Output of a DFT surrogate (not first-principles results)

an ML model of a dielectric-dependent hybrid+SOC predicts that the AgSbO₃/BiAlO₃ interface, (001) orientation, at the in-plane lattice constant of SrTiO₃ (remark: this method failed a lab check) has a VBO (first layer relative to the second layer) of 0.1 eV.